Neural-network predictions for possibly hypothetical materials (not simulated directly).

the interface of Al0.1875Ga0.8125N with In0.0625Al0.9375N on Al0.375Ga0.625N(0001) was studied in ML-HSE06 with spin–orbit coupling (remark: this method failed a lab check), where its E_c(second layer) - E_c(first layer) equals 0.77 eV.
Within ML-HSE06 with spin–orbit coupling, the interface of Zn0.375Cd0.625Se with In0.25Al0.75As0.75Sb0.25 on In0.75Al0.25As(001) (remark: this method failed a lab check) is found to have an E_c(second layer) - E_c(first layer) of 0.76 eV.
Within ML-HSE06 with spin–orbit coupling, the interface of InAs with GaP0.4375Sb0.5625 on InAs0.5P0.5(001) (remark: this method failed a lab check) is found to have an E_c(second layer) - E_c(first layer) of 0.78 eV.
Within ML-HSE06 with spin–orbit coupling, the interface of Hg0.5Zn0.375Mg0.125S with Al0.5Ga0.5As0.125P0.875 on GaAs(001) (remark: this method failed a lab check) is found to have an E_c(second layer) - E_c(first layer) of 0.77 eV.
Within ML-HSE06 with spin–orbit coupling, the interface of InAs0.6875P0.25Sb0.0625 with In0.5Al0.1875Ga0.3125As on InAs0.6875P0.3125(001) (remark: this method failed a lab check) is found to have an E_c(second layer) - E_c(first layer) of 0.19 eV.
Within ML-HSE06 with spin–orbit coupling, In0.5625Ga0.4375P/In0.75Ga0.25P on GaP0.4375Sb0.5625(001) (remark: this method failed a lab check) is found to have an E_c(second layer) - E_c(first layer) of -0.12 eV.
Within ML-HSE06 with spin–orbit coupling, the interface of Si0.34375Ge0.65625 with Si0.625Ge0.375 on Si(001) (remark: this method failed a lab check) is found to have an E_c(second layer) - E_c(first layer) of -0.11 eV.
Within ML-HSE06 with spin–orbit coupling, the interface of Hg0.3125Zn0.6875Se with In0.25Ga0.75As0.25Sb0.75 on Zn0.625Cd0.375Se(001) (remark: this method failed a lab check) is found to have an E_c(second layer) - E_c(first layer) of 0.49 eV.